{"formula": "CaIr3AuSb", "sg": "P6/mmm", "xc": "ML-r²SCAN", "plasmonic quality factor −ε1/ε2 at 633 nm": 0.40}
{"formula": "ScAl2Ge", "sg": "P4/mmm", "xc": "ML-r²SCAN", "plasmonic quality factor −ε1/ε2 at 633 nm": 0.31}
{"formula": "CaAl3InCuNi", "sg": "Pmmm", "xc": "ML-r²SCAN", "plasmonic quality factor −ε1/ε2 at 633 nm": 0.05}
{"formula": "ZrNiMg5", "sg": "P4/mmm", "xc": "ML-r²SCAN", "plasmonic quality factor −ε1/ε2 at 633 nm": 0.18}
{"formula": "W2CoNi6", "sg": "C2/m", "xc": "ML-r²SCAN", "plasmonic quality factor −ε1/ε2 at 633 nm": 0.02}
{"formula": "MgPdZn2", "sg": "I-4m2", "xc": "ML-r²SCAN", "plasmonic quality factor −ε1/ε2 at 633 nm": 0.42}
{"formula": "Y6AlS4", "sg": "Cmcm", "xc": "ML-r²SCAN", "plasmonic quality factor −ε1/ε2 at 633 nm": 0.49}
{"formula": "La3Zn3Al", "sg": "C2/m", "xc": "ML-r²SCAN", "plasmonic quality factor −ε1/ε2 at 633 nm": 0.25}
{"formula": "CaAu3", "sg": "R-3m", "xc": "ML-r²SCAN", "plasmonic quality factor −ε1/ε2 at 633 nm": 1.05}
{"formula": "FeCo3Sn4", "sg": "P-62m", "xc": "ML-r²SCAN", "plasmonic quality factor −ε1/ε2 at 633 nm": 0.06}
{"formula": "Y5Ru4Cu", "sg": "P4/mmm", "xc": "ML-r²SCAN", "plasmonic quality factor −ε1/ε2 at 633 nm": 0.19}
{"formula": "Y3Ni4Zn2", "sg": "Amm2", "xc": "ML-r²SCAN", "plasmonic quality factor −ε1/ε2 at 633 nm": 0.25}